Machine-learning estimates for known or invented materials

compound, theory, remark, VBO (first layer − the second layer) [eV]
PbZrO₃–LaGa₀.₅In₀.₅O₃ heterointerface on a (001) PrScO₃ substrate, an ML model of a dielectric-dependent hybrid with spin–orbit coupling, this method failed a lab check, 0.93
Ca0.5Pb0.5SnO3/BaSnO3 on SrZr0.75Hf0.25O3(001), an ML model of a dielectric-dependent hybrid with spin–orbit coupling, this method failed a lab check, 1.08